# ML estimates for possibly hypothetical materials (not simulated directly)

TaC on top of 6H-SiC(0001̄) by ML-r2SCAN with HSE06 band edges (remark: this method failed a lab check) → n-type barrier height 0.08 eV
PdSb on diamond(110) by ML-r2SCAN with HSE06 band edges (remark: this method failed a lab check) → n-type barrier height 4.05 eV
HfSn on 3C-SiC(110) by ML-r2SCAN with HSE06 band edges (remark: this method failed a lab check) → n-type barrier height 0.35 eV
Be5Au on AlGaAs2(110) by ML-r2SCAN with HSE06 band edges (remark: this method failed a lab check) → n-type barrier height 0.88 eV
K on β-Ga2O3(001) by ML-r2SCAN with HSE06 band edges (remark: this method failed a lab check) → n-type barrier height 0.02 eV
MoAl₅ on top of Ge(110) by ML-r2SCAN with HSE06 band edges (remark: this method failed a lab check) → n-type barrier height 0.54 eV
ZrNi₂Ga on top of AlGaN₂(0001) by ML-r2SCAN with HSE06 band edges (remark: this method failed a lab check) → n-type barrier height 1.38 eV
TaIr₃ on top of β-Ga₂O₃(001) by ML-r2SCAN with HSE06 band edges (remark: this method failed a lab check) → n-type barrier height 0.53 eV
VNi₂Ga on top of AlN(0001) by ML-r2SCAN with HSE06 band edges (remark: this method failed a lab check) → n-type barrier height 2.40 eV
ScAs on top of GaN(0001) by ML-r2SCAN with HSE06 band edges (remark: this method failed a lab check) → n-type barrier height 1.01 eV
ZrIr3 on ZnS(001) by ML-r2SCAN with HSE06 band edges (remark: this method failed a lab check) → n-type barrier height 1.01 eV
PtIn₂ on top of diamond(111) by ML-r2SCAN with HSE06 band edges (remark: this method failed a lab check) → n-type barrier height 4.21 eV